These calculated values have been blurred a little, so none is exact.

The entry for Fe3Os on amorphous SiO2 (remark: a learned potential made the glass; doubtful) records the approximate r²SCAN with HSE06 band edges hole injection barrier as 5.23 eV.
This section concerns sulfur on the oxygen site next to silicon on the hafnium site in monoclinic HfO₂ (remark: S_O–Si_Hf(+4) has rearranged away from the named sites; a level of S_O–Si_Hf may be missing), whose binding energy Eb (positive if bound) for (S(O)–Si(Hf))⁴⁺ from S(O)⁴⁺ + Si(Hf)⁰ in approximate r2SCAN is about 3.39 eV.
For the interface of MgSe₀.₇₅S₀.₂₅ with ZnTe₀.₄₃₇₅S₀.₅₆₂₅, (001) orientation, at the in-plane lattice constant of InP, the conduction band discontinuity ΔEc (positive if higher in the second layer) expected from approximate HSE06+SOC is about -0.14 eV.
The approximate HSE06 number for the metastable E_CBM - E(2-/3-) of Mg on Ti's site next to a vacancy of Sr in tetragonal SrTiO3 (I4/mcm) (remark: sensitive to the host's soft mode; the perfect host can distort, which the reference lacks) is about 2.94 eV.
The impurity energy difference (AlN bulk minus GaN bulk) for Si replacing Al or Ga at the interface of AlN grown on GaN(0001) (2.85 × 10¹⁴ atoms per square centimeter), according to approximate HSE06, is 0.6 eV.
